Estimates, from a fitted model

For each compound: ML-estimated lattice constant c [Å]; ML-estimated atomic volume Ω [Å³/atom]
MgBiOF (space group P4/nmm) = 13.38, 16.43
BaNiF5.64H0.36 (space group R-3m) = 9.87, 13.30
K3Nb0.05Ta2.95B2O12 (space group P-62m) = 5.32, 13.11
CuNbS2 (space group P63/mmc) = 12.94, 16.58
NdPtHg (space group P-62m) = 3.439, 22.1
K4CdSb2 (space group R-3m) = 31.31, 43.5
Na3V2Mo5O16 (space group P-3m1) = 8.48, 11.21
O13W6Zn (space group R-3) = 10.82, 11.27
NbNiSb (space group P63/mmc) = 7.71, 17.24
Zr2Al0.8Pb0.2C (space group P63/mmc) = 18.98, 17.25
Cs7NbSe6O24 (space group R-3) = 12.96, 19.73
W0.94Nb0.06Se2 (space group P63/mmc) = 16.41, 20.2
SrPAu (space group P63/mmc) = 8.74, 22.8
KSrAs (space group P4/nmm) = 7.89, 34.1
Dy(CoGe)6 (space group P6/mmm) = 7.09, 13.72
Pd5MgSe (space group P4/mmm) = 7.32, 15.72
B3Al2 (space group I4/mcm) = 4.820, 9.45
Eu3BMoO9 (space group P3) = 6.47, 12.45
SmAgGe4Te8 (space group I4/mcm) = 19.98, 28.7
NbCr2SbO8 (space group P42/mnm) = 7.29, 10.73
LaBi2BrO4 (space group P4/mmm) = 9.16, 18.17
Ga1.26Co0.74 (space group P4/mmm) = 5.34, 13.81
SrBe2BO3F3 (space group P63) = 8.87, 11.06
Sc2InSi5B2 (space group P4/mbm) = 9.18, 15.40